These calculated values have been blurred a little, so none is exact

Calculations on a nearest-neighbor pair of the oxygen vacancy and substitutional carbon on the oxygen sublattice in HfZrO4 (space group Pc) (an ordered alloy) with approximate HSE06 (remark: the host may rearrange around C_O–v_O(+6); C_O–v_O(+6) may not be converged; the host may rearrange around C_O(+4)) yield a binding energy associated with C_O(+4) + v_O(+2) → C_O–v_O(+6) of -0.61 eV.

Calculations on the V_Ge defect directly beside a single O vacancy in alpha-quartz GeO2 (space group P3121) with approximate HSE06 (remark: the host may rearrange around v_Ge–v_O(0); v_Ge–v_O(0) may not be converged; v_Ge–v_O can rearrange into a lower defect; v_Ge can rearrange into a lower defect) yield a binding energy (positive if they attract) (between neutral defects) of 3.41 eV.

With approximate HSE06, we obtain for a complex of a vacancy on the zinc site and a vacant zinc site in zinc-blende ZnS (space group F-43m) (remark: v_Zn–v_Zn(+1) can rearrange into a lower defect; the host may rearrange around v_Zn–v_Zn(+1); v_Zn–v_Zn can rearrange into a lower defect; the host may rearrange around v_Zn(+1)) a pair binding energy (v_Zn(0) + v_Zn(+1) → v_Zn–v_Zn(+1)) of 1.24 eV.

With approximate HSE06, we obtain for the nearest-neighbour configuration of a vacant Ga site and one F atom in place of a host O atom in β-Ga2O3 (space group C2/m) (remark: v_Ga can rearrange into a lower defect) an equilibrium binding energy at the conduction band's bottom of 2.28 eV.

Calculations on the B_Al-Li_Al complex in w-AlN with approximate HSE06 yield a binding energy at E_F = mid-gap of 0.25 eV.

Calculations on a nearest-neighbor pair of a vacant aluminum site and calcium replacing an aluminum atom in alpha-Al2O3 (space group R-3c) with approximate HSE06 (remark: Ca_Al–v_Al(-4) may not be converged; Ca_Al–v_Al can rearrange into a lower defect; v_Al can rearrange into a lower defect) yield a Fermi-level-dependent binding energy at the conduction band's bottom of -0.28 eV.

With approximate HSE06, we obtain for C replacing an O atom next to a H interstitial in bixbyite In2O3 a complex binding energy for total charge -1 of 0.86 eV.

With approximate HSE06, we obtain for the O vacancy immediately neighbouring the Ti_Hf substitutional defect in polar orthorhombic HfO2 a stabilization energy of the pair in Ti_Hf(-2) + v_O(-2) → Ti_Hf–v_O(-4) of -0.18 eV.

With approximate HSE06, we obtain for C on Si's site next to Sc on Si's site in 4H-SiC a neutral complex dissociation energy of 0.97 eV.

With approximate HSE06, we obtain for a complex of the C-on-O substitution and the P_Si substitutional defect at nearest-neighbour separation in α-quartz SiO2 (space group P3221) (remark: the host may rearrange around C_O–P_Si(+3); C_O–P_Si(+3) may not be converged) a fixed-charge binding energy for C_O(+2) + P_Si(+1) → C_O–P_Si(+3) of -1.53 eV.

With approximate HSE06, we obtain for As on Ge's site next to As on Ge's site in diamond-cubic Ge (space group Fd-3m) a binding energy (attraction positive) for As_Ge(+1) + As_Ge(+1) + e⁻ → As_Ge–As_Ge(+1) of 0.06 eV.

With approximate HSE06, we obtain for tin on the zinc site beside substitutional gallium on the zinc sublattice in wurtzite ZnO a complex binding energy, Ga_Zn(+1) + Sn_Zn(+1) + e⁻ → Ga_Zn–Sn_Zn(+1) of 0.13 eV.

Calculations on one Ti atom in place of a host Mo atom directly beside interstitial H in bulk 2H-MoS2 with approximate HSE06 yield a fixed-charge binding energy for Ti_Mo(-1) + H_i(+1) → Ti_Mo–H_i(0) of 0.85 eV.

With approximate HSE06, we obtain for the 1NN complex of N substituting for Si with substitutional Zn on the Si site in diamond cubic Si a stabilization energy of the pair in N_Si(0) + Zn_Si(-1) → N_Si–Zn_Si(-1) of 2.24 eV.

Calculations on a single Te atom replacing Sb directly beside substitutional Si on the Sb site in zinc-blende GaSb with approximate HSE06 yield a pair binding energy at total charge 0 of -0.08 eV.

Calculations on a complex of N replacing a S atom and O on the S site in tungstenite (WS2) (space group P63/mmc) with approximate HSE06 yield an energy lowering upon pairing, N_S(-1) + O_S(0) → N_S–O_S(-1) of 0.22 eV.

With approximate HSE06, we obtain for a complex of As replacing a Ga atom and O at an As site in zinc-blende GaAs a binding energy in the neutral charge state of 1.06 eV.

Calculations on Al on Zn's site next to a vacancy of Te in sphalerite ZnTe with approximate HSE06 (remark: the host may rearrange around Al_Zn–v_Te(-1); Al_Zn–v_Te can rearrange into a lower defect; v_Te can rearrange into a lower defect) yield a binding energy for Al_Zn(+1) + v_Te(0) + 2 e⁻ → Al_Zn–v_Te(-1) of 1.85 eV.

With approximate HSE06, we obtain for Ga at a site normally held by Zr immediately neighbouring the Ta-on-Zr substitution in monoclinic ZrO2 a binding energy of the pair in charge state 0 of 0.32 eV.

Calculations on substitutional Al on the Sn site adjacent to one Al atom in place of a host Sn atom in rutile SnO2 with approximate HSE06 yield a binding energy of the 0 complex of 0.39 eV.

Calculations on the B_Si-H_i pair in β-Si3N4 with approximate HSE06 yield a binding energy (positive if they attract) (between neutral defects) of 4.67 eV.

With approximate HSE06, we obtain for the Al_B-Mg_B complex in h-BN (space group P63/mmc) (remark: Al_B–Mg_B(0) has rearranged away from the named sites) a binding energy (positive if they attract) (between neutral defects) of 1.14 eV.

With approximate HSE06, we obtain for Be on C's site next to Be on C's site in diamond a binding energy (positive if they attract) (Be_C(-1) + Be_C(0) → Be_C–Be_C(-1)) of 3.04 eV.

With approximate HSE06, we obtain for a complex of N in place of one O atom and substitutional Y on the Zr sublattice in zircon-type ZrSiO4 a defect-pair binding energy for N_O(-1) + Y_Zr(-1) → N_O–Y_Zr(-2) of -0.8 eV.

With approximate HSE06, we obtain for Be on Ga's site next to a vacancy of As in CuAu-I ordered InGaAs2 (an ordered alloy) a defect-pair binding energy for Be_Ga(-1) + v_As(+1) + 2 h⁺ → Be_Ga–v_As(+2) of 0.8 eV.

With approximate HSE06, we obtain for a complex of an As_N substitution and arsenic replacing a nitrogen atom in wurtzite GaN a fixed-charge binding energy for As_N(0) + As_N(0) → As_N–As_N(0) of -0.43 eV.

With approximate HSE06, we obtain for substitutional Sn on the Ge sublattice beside P at a Ge site in SiGe, ordered as zinc blende (the real alloy is random) (remark: P_Ge–Sn_Ge(+1) can rearrange into a lower defect; Sn_Ge(0) can rearrange into a lower defect) a binding energy (Fermi level at mid-gap) of -0.09 eV.

With approximate HSE06, we obtain for a vacancy of O next to interstitial H in bixbyite Y2O3 (remark: the atom fills the vacancy) a binding energy (positive if they attract) (v_O(+2) + H_i(-1) → v_O–H_i(+1)) of 2.47 eV.

With approximate HSE06, we obtain for Be on Al's site next to interstitial H in zinc-blende AlAs (space group F-43m) a charge-neutral pair binding energy of 2.8 eV.

Calculations on a complex of a F_O substitution and germanium at a lanthanum site in hexagonal La2O3 with approximate HSE06 (remark: a level of F_O(0) may be missing) yield a binding energy, neutral complex from neutral partners of 2.59 eV.